MgAu5Ga [P4/mmm, No. 123] was studied in ML-DFT-r2SCAN, where its B0 equals 119 GPa.

Within an ML model of a dielectric-dependent hybrid+SOC, β-Al0.25In0.25Ga1.5O3/β-Al1.5In0.25Ga0.25O3 on β-Al0.25In0.25Ga1.5O3(−201) (remark: this method failed a lab check) is found to have a conduction band offset of the second layer with respect to the first layer of 0.85 eV.

a Mg(0001) coating on Al2O3(0001) (corundum structure) was studied in ML-r2SCAN+rVV10 with HSE06 band edges, where its n-type Schottky barrier height equals 3.81 eV.

Within ML-DFT-r2SCAN, a film of Ti3Sb on InAlAs2(001) is found to have a γ_int of -0.02 J/m².

Within ML-r2SCAN+rVV10, N10H10F2S2 [P-1] is found to have an electron effective mass m* of 3.6 m₀.

Within ML-DFT-r2SCAN, Li6Cr4Ge4Pb3S20 [P-1, No. 2] is found to have an isotopically pure average lattice thermal conductivity at room temperature (r2SCAN, BTE) of 1.03 W m-1 K-1.

Within ML-r2SCAN+rVV10 with HSE06 band edges, P21/c ZrO2(11-1) on Pmc21 AlInN2(010) [wurtzite (10-10)] is found to have a valence band offset of the film with respect to the substrate of -1.42 eV.

Within ML-r2SCAN+rVV10, Sr8TcAs5 [Pmmn, No. 59] is found to have an electron effective mass m* of 2.66 m₀.